Estimated by a model fitted to DFT

At the surrogate HSE06 hybrid DFT level, a Fe_Al-Mo_Al pair in alpha-alumina (remark: shallow levels aren't counted) shows a transition level above valence band (-1/-2) of 6.57 eV.